Values estimated by a neural network:

When Pnma Cd2GeAs4(100) on P21/c La2SiO5(010) is calculated with ML-r2SCAN+rVV10 with HSE06 band edges, the VBO (Cd2GeAs4 relative to La2SiO5) is 2.91 eV. When F-43m BN(100) on P-3m1 BaZn2Sb2(10-11), fit 2 is calculated with ML-r2SCAN+rVV10 with HSE06 band edges, the VBO (BN relative to BaZn2Sb2) is -2.66 eV. When the hexagonal CuI(10-10)/monoclinic Bi2Se3O10(100) interface is calculated with ML-r2SCAN+rVV10 with HSE06 band edges, the VBO (CuI relative to Bi2Se3O10) is 3.51 eV. We ran ML-r2SCAN+rVV10 with HSE06 band edges on P63mc CdSe(0001)A on I-43d Bi4Si3O12(110) and found that its VBO (CdSe relative to Bi4Si3O12) is 1.62 eV. We ran ML-r2SCAN+rVV10 with HSE06 band edges on Fddd RuAl2(001) on P-31m CaSb2O6(10-12) and found that its VBO (RuAl2 relative to CaSb2O6) is 4.62 eV. When the trigonal MgBe2N2(10-11)/orthorhombic Ta3N5(001) interface is calculated with ML-r2SCAN+rVV10 with HSE06 band edges, the VBO (MgBe2N2 relative to Ta3N5) is 0.16 eV. When the orthorhombic AlGaN2(010) [wurtzite (10-10)]/cubic Cs2PtCl6(111) interface is calculated with ML-r2SCAN+rVV10 with HSE06 band edges, the VBO (AlGaN2 relative to Cs2PtCl6) is 1.29 eV. When Pnma Sb2S3(100) on Immm Na2PtO2(001) is calculated with ML-r2SCAN+rVV10 with HSE06 band edges, the VBO (Sb2S3 relative to Na2PtO2) is -0.96 eV. We ran ML-r2SCAN+rVV10 with HSE06 band edges on Fm-3m KBr(110) on C2/c SnNb2O6(100) and found that its VBO (KBr relative to SnNb2O6) is -1.19 eV. When P-4m2 Ga2AsP(100) [zincblende (110)] on Fm-3m MgO(100) is calculated with ML-r2SCAN+rVV10 with HSE06 band edges, the VBO (Ga2AsP relative to MgO) is 1.89 eV. When the wurtz-stannite Cu2MgSiS4(110)/CdSb-type ZnAs(001) interface is calculated with ML-r2SCAN+rVV10 with HSE06 band edges, the VBO (Cu2MgSiS4 relative to ZnAs) is -0.87 eV. We ran ML-r2SCAN+rVV10 with HSE06 band edges on the tetragonal CuAlS2(101)/orthorhombic ScAlN2(100) [wurtzite (11-20)] interface and found that its VBO (CuAlS2 relative to ScAlN2) is 0.53 eV. When F-43m ZnSe(110) on R-3m Ba3Nb2O8(0001) is calculated with ML-r2SCAN+rVV10 with HSE06 band edges, the VBO (ZnSe relative to Ba3Nb2O8) is 0.01 eV. When Cmce BaSiN2(010) on Pnma YLuO3(001), fit 2 is calculated with ML-r2SCAN+rVV10 with HSE06 band edges, the VBO (BaSiN2 relative to YLuO3) is 2.27 eV. We ran ML-r2SCAN+rVV10 with HSE06 band edges on R-3m NaInSe2(10-14) on Fm-3m Li2O(111), fit 2 and found that its VBO (NaInSe2 relative to Li2O) is 0.31 eV. When Pca21 HfO2(210) on I-42d CuGaSe2(103) is calculated with ML-r2SCAN+rVV10 with HSE06 band edges, the VBO (HfO2 relative to CuGaSe2) is -3.28 eV. When the monoclinic Li3TaO4(001)/tetragonal PtS(112) interface is calculated with ML-r2SCAN+rVV10 with HSE06 band edges, the VBO (Li3TaO4 relative to PtS) is -2.83 eV. We ran ML-r2SCAN+rVV10 with HSE06 band edges on the SiC(110) [F-43m]/cubic CdTe(110) interface and found that its VBO (SiC relative to CdTe) is -0.64 eV. When the cubic Cs2GeF6(111)/columbite MgNb2O6(110) interface is calculated with ML-r2SCAN+rVV10 with HSE06 band edges, the VBO (Cs2GeF6 relative to MgNb2O6) is -2.66 eV. When the rock-salt KF(100)/orthorhombic InVO4(001) interface is calculated with ML-r2SCAN+rVV10 with HSE06 band edges, the VBO (KF relative to InVO4) is -1.89 eV. When the trigonal AlPO4(10-10)/tetragonal SrWO4(001) interface is calculated with ML-r2SCAN+rVV10 with HSE06 band edges, the VBO (AlPO4 relative to SrWO4) is -1.90 eV. We ran ML-r2SCAN+rVV10 with HSE06 band edges on the tetragonal LaOF(100)/orthorhombic MgSiN2(010) interface and found that its VBO (LaOF relative to MgSiN2) is -1.27 eV. When the SiO2(001) [P41212]/orthorhombic Ca2Si(001) interface is calculated with ML-r2SCAN+rVV10 with HSE06 band edges, the VBO (SiO2 relative to Ca2Si) is -5.30 eV. We ran ML-r2SCAN+rVV10 with HSE06 band edges on the hexagonal Nd2O3(0001)/orthorhombic SiS2(010) interface (remark: 4f levels left out) and found that its VBO (Nd2O3 relative to SiS2) is 0.52 eV.